Surrogate-model predictions

- rutile TiO2 (P42/mnm), selenium in place of one oxygen atom paired with interstitial iron: ML-predicted HSE06 binding energy of the +4 complex 0.16 eV
- diamond, first-neighbour pair formed by interstitial Cl and an interstitial H atom: ML-predicted HSE06 complex binding energy with E_F at the conduction band's bottom 1.09 eV
- θ-Al2O3, complex of Ag at a site normally held by Al and a single Al vacancy at nearest-neighbour separation: surrogate HSE06 complex binding energy for total charge 0 1.06 eV
- bixbyite In2O3, 1NN complex of Te occupying one O site with Ca on the In sublattice: estimated HSE06 defect-pair binding energy for Ca_In(-1) + Te_O(0) → Ca_In–Te_O(-1) 0.22 eV
- rutile SnO2 (P42/mnm), nearest-neighbour configuration of Lu substituting for Sn and substitutional Si on the Sn site: estimated HSE06 binding energy (positive if they attract) (Lu_Sn(+1) + Si_Sn(+1) → Lu_Sn–Si_Sn(+2)) 0.65 eV
- monoclinic ZrO2, one Ni atom in an interstitial position next to one Cl atom in place of a host O atom: ML-estimated HSE06 binding energy for all-neutral constituents 0.57 eV
- wurtzite GaN, Ti_Ga-Cl_i complex: ML-HSE06 pair binding energy (Ti_Ga(0) + Cl_i(-1) → Ti_Ga–Cl_i(-1)) 0.82 eV
- 3C-SiC (F-43m), N_C-Pd_Si pair: estimated HSE06 binding energy, neutral complex from neutral partners 2.44 eV
- Hf0.5Zr0.5O2 in hafnia's polar orthorhombic form, with Hf and Zr in alternate (001) planes, Be in place of one Hf atom next to Mn at a Hf site: surrogate HSE06 binding energy (positive if they attract) (Be_Hf(-2) + Mn_Hf(-1) → Be_Hf–Mn_Hf(-3)) 0.02 eV
- zinc-blende InP, Mn_In-Ta_In complex: ML-estimated HSE06 binding energy evaluated at the conduction band's bottom 0.37 eV
- wurtzite AlN (P63mc), single Mn interstitial adjacent to Zn at a site normally held by Al: surrogate HSE06 binding energy of the 0 complex 1.07 eV
- tetragonal SrTiO3 (I4/mcm), Sc_Ti substitutional defect adjacent to the Ge_Sr substitutional defect: estimated HSE06 pair binding energy at total charge -3 -0.06 eV
- silicon, Ga_Si-Zr_Si complex: ML-HSE06 E_B (neutral) 0.47 eV
- monoclinic HfO2 (P21/c), Sn_Hf-Na_i complex: ML-predicted HSE06 binding energy (positive if they attract) (between neutral defects) 1.19 eV
- Si2N2O (Cmc21), nearest-neighbour pair of Sc on the Si sublattice and the Te_N substitutional defect: ML-HSE06 association energy for Sc_Si(-1) + Te_N(-1) → Sc_Si–Te_N(-2) -0.03 eV
- hexagonal La2O3, La on O's site next to P on O's site: surrogate HSE06 binding energy (positive if they attract) (La_O(+1) + P_O(-1) → La_O–P_O(0)) 1.47 eV
- α-quartz SiO2 (P3221), Be_Si-Mg_Si pair: surrogate HSE06 neutral binding energy 3 eV
- wurtzite ZnO, 1NN complex of Be occupying one Zn site with one As atom in place of a host O atom: ML-HSE06 Fermi-level-dependent binding energy at the conduction band's bottom 0.47 eV
- zinc-blende SiGe, complex of substitutional Ba on the Si sublattice and a F atom at an interstitial site, an ordered alloy: estimated HSE06 binding energy (positive if they attract) (between neutral defects) 1.23 eV
- β-Si3N4, Nb on Si's site next to interstitial O: ML-estimated HSE06 stabilization energy of the pair in Nb_Si(-1) + O_i(-2) → Nb_Si–O_i(-3) 0.11 eV
- β-Ga2O3, substitutional Hf on the Ga site paired with Si occupying one Ga site at nearest-neighbour distance: ML-HSE06 neutral binding energy -0.28 eV
- germanium, Si_Ge-Cu_i complex: ML-HSE06 binding energy in the neutral charge state 0.04 eV
- zinc-blende GaSb, nearest-neighbor pair of interstitial O and a Se atom occupying a Sb site: surrogate HSE06 binding energy (Fermi level at the conduction band's bottom) 0.28 eV
- wurtzite BeO, Si on Be's site next to interstitial Na: ML-predicted HSE06 binding energy for Si_Be(-2) + Na_i(-1) → Si_Be–Na_i(-3) 2.71 eV
- tetragonal SnO, substitutional C on the Sn site adjacent to an extra Mn atom between lattice sites: ML-estimated HSE06 pair binding energy (C_Sn(+1) + Mn_i(+2) → C_Sn–Mn_i(+3)) 1.37 eV
- rock-salt MgO, Mg vacancy as a nearest neighbour of the S_O substitutional defect: ML-estimated HSE06 binding energy (positive if they attract) (S_O(+2) + v_Mg(0) → S_O–v_Mg(+2)) 5.24 eV
- zinc-blende ZnS (F-43m), Sn occupying one Zn site next to N on the S sublattice: estimated HSE06 binding energy for N_S(-1) + Sn_Zn(+2) → N_S–Sn_Zn(+1) 1.69 eV
- zinc-blende CdTe (F-43m), Sn on Cd's site next to interstitial H: ML-predicted HSE06 binding energy for Sn_Cd(+2) + H_i(+1) → Sn_Cd–H_i(+3) -0.53 eV
- cuprite Cu2O, nearest-neighbor pair of an O_i interstitial and a Be_i interstitial: ML-estimated HSE06 pair binding energy at total charge +1 1.28 eV
- 2H-MoS2 (P63/mmc), complex of boron at a molybdenum site and an O_i interstitial: surrogate HSE06 stabilization energy of the pair in B_Mo(-2) + O_i(0) → B_Mo–O_i(-2) 0.45 eV
- InGaZnO4 (P2/m), Ag_Ga substitutional defect and one Sn atom in place of a host In atom on neighbouring sites, an ordered alloy: ML-HSE06 neutral binding energy 2.5 eV